{"formula": "Cd3Tl on amorphous ZrO2 with 2 O/nm² between them", "xc": "ML-r2SCAN", "remark": "a learned potential made the glass; this method failed a lab check", "effective work function [eV]": 4.43}
{"formula": "CsB4N5", "sg": "P21/c", "xc": "ML-r2SCAN", "remark": "without LO-TO splitting", "highest zone-center phonon [cm⁻¹]": 1586}
{"formula": "tetragonal CaBa2SbN", "sg": "P4/mmm", "xc": "ML-r²SCAN+rVV10", "shear modulus [GPa]": 34.8}
{"formula": "SrB2O4", "sg": "Pccn", "case": "neutral O vacancy, O-rich", "xc": "ML-r2SCAN", "formation energy [eV]": 6.20}
{"formula": "hexagonal Hf6ZnIn2", "sg": "P-62m", "xc": "ML-r2SCAN", "phonon-limited resistivity at 300 K [μΩ cm]": 50}
{"formula": "La2Zn2Ga", "sg": "C2/m", "xc": "ML-r2SCAN", "phonon-limited resistivity at 300 K [μΩ cm]": 156}
{"formula": "triclinic FeGa7(ScAs4O16)(AsO4)5", "sg": "P1", "xc": "ML-r²SCAN+U", "predicted band gap [eV]": 3.30}
{"formula": "orthorhombic PbSb(130) slab", "sg": "Cmcm", "xc": "ML-r²SCAN+rVV10", "work function [eV]": 4.14}
{"formula": "monoclinic Mg8Sn2Bi", "sg": "C2/m", "xc": "ML-HSE06", "predicted band gap [eV]": 0.00}
{"formula": "orthorhombic magnesium orthotitanate", "sg": "Pnma", "case": "antisite titanium on the magnesium sublattice", "xc": "ML-HSE06", "remark": "further charges may be stable", "transition level above valence band (+1/0) [eV]": 4.65}
{"formula": "K10Ba2Cd3Si5Se20", "sg": "P21", "xc": "ML-HSE06", "predicted band gap [eV]": 3.11}
{"formula": "tetragonal Zr3TaN4", "sg": "P4/mmm", "xc": "ML-r2SCAN", "formation energy [eV per atom]": -1.70}
{"formula": "tetragonal ZnYP2", "sg": "I41/amd", "case": "neutral phosphorus monovacancy, P-rich limit", "xc": "ML-r2SCAN", "formation energy [eV]": 0.47}
{"formula": "orthorhombic SrCrGeP5O17", "sg": "Cmcm", "xc": "ML-GW (G₀W₀@r²SCAN)", "predicted band gap [eV]": 6.20}
{"formula": "monoclinic rubidium ditungstate", "sg": "P21/c", "xc": "ML-HSE06", "electronic permittivity": 3.58}
{"formula": "amorphous Mg52Al41Sc7 oxide", "xc": "an ML model of a learned potential", "density [g/cm³]": 2.99}
{"formula": "film of cubic Ni3Si (110) on tetragonal AgInS2 (110)", "xc": "ML-r²SCAN+rVV10", "remark": "this method failed a lab check", "work of separation [J/m²]": 2.47}
{"formula": "cubic Pr3AlO(111) slab", "sg": "Pm-3m", "xc": "ML-r2SCAN", "surface energy [J/m²]": 1.16}
{"formula": "amorphous Si45Sc29Y26 oxynitride with 5% N", "xc": "ML-r2SCAN", "remark": "a learned potential made the glass", "predicted gap with tail states [eV]": 3.96}
{"formula": "crystalline HfZrN2/ZrO2", "xc": "ML-r2SCAN", "remark": "a learned potential made the glass", "unrelaxed work of separation [J/m²]": 2.41}
{"formula": "monoclinic Tl4Si2Te5Se", "sg": "C2", "xc": "ML-r²SCAN+rVV10", "electron effective mass [electron masses]": 0.45}
{"formula": "orthorhombic Ba4CaInIrO9(201) slab", "sg": "Cmmm", "xc": "ML-r2SCAN", "ionization energy [eV]": 3.06}
{"formula": "film of hexagonal TiSe (10-10) on tetragonal Fe2B (101)", "xc": "ML-r²SCAN+rVV10", "remark": "this method failed a lab check", "work of separation [J/m²]": 2.09}
{"formula": "tetragonal Pd3Te", "sg": "P4/nmm", "xc": "ML-r2SCAN", "bulk modulus [GPa]": 112}